BaCa3Si2 (Pmc2_1, #26) | ML-HSE06 | predicted band gap E_g 0.7 eV
In7Ga2Sn2Ge7 (R3, #146), neutral missing Ge atom, Ge-rich | ML-r2SCAN | ΔE_f 0.9 eV
rock-salt KF(100)/anti-bixbyite Mg3P2(100) heterostructure | ML-r2SCAN+rVV10 with HSE06 band edges | barrier height for holes going from KF to Mg3P2 -5.2 eV
Ba9Sr2Be2Ga4Si8O35 (C2/c, #15) | ML-r2SCAN | ε(0) 11
La2TiO2S3 (Pnma, #62), (110) facet, from the bulk band edges | ML-r2SCAN | IP 5.7 eV
ZnO(000-1)–NbRh interface | ML-r2SCAN | interfacial energy σ -1.1 J m-2
Rb3CuSi4 (Pmmn) | ML-r2SCAN | hole effective mass 0.7 m₀
Cu2MnI4 (I-42m, #121) | ML-r2SCAN+rVV10 (remark: without LO-TO splitting) | highest phonon wavenumber at q = 0 (without LO–TO splitting) 193 cm^-1